Estimates for ideal, clean interfaces

At the ML-predicted r²SCAN+rVV10 level, CoAl(110)/NaCl(110) (rock salt type) (remark: this method failed a lab check: a work of adhesion's change between two substrates) shows an interfacial cleavage energy of 0.47 J/m².